Estimates, from a fitted model

ML-estimated atomic volume Ω [Å³]:
Co1 Ru1 W2, 13.98
Na0.6Li2.4Nd2Yb3O9, 12.60
Fe0.95V0.05, 11.90
F24 Mn1 N4 S4 Ta2, 15.52
YbCo3Si7, 13.63
Co2 F4 O10 P4 Rb1, 13.69
Ba1 Dy1 F6 Na1, 14.86
Al16 Hf6 Rh7, 15.72
Ti0.939As0.089O1.8734Se0.0986, 11.77
Bi1 Fe2 S1 Sb1 Sr2, 24.5
Cs2 Ga12 Zn1, 23.1
O4 Pt1 Si1, 11.20
Ga7 Re3, 16.18
NdBWO6, 12.21
Er1 S3 Tb1, 22.1
H2 O2 Rb1 V1, 13.29
H6 Mn1 Rb2, 16.75
Ga3 Sn5 Yb2, 24.6
K2 P1 Sc1 Se8 Tl2, 28.9
B2 Ga1 Ir5 Mg2, 12.78
Ge4 Hf6 Pt8 Rh1 Si1, 16.46
Fe1 K2 Se5 Sn1, 29.3
tetragonal Cl6 Ir1 Tl2 (P4/mnc, no. 128), 26.0
TeH6AuC2Br3, 17.25